Learned estimates of DFT results for possibly hypothetical materials.

Lu3Zr9B4 [P-3c1, no. 165] by ML-DFT (r2SCAN) -> imaginary part of the dielectric constant due to interband transitions at 1.25 eV 29.0
Nb5Al4 [P63/mcm, no. 193] by ML-DFT (r2SCAN) -> imaginary part of the dielectric constant due to interband transitions at 1.25 eV 35.5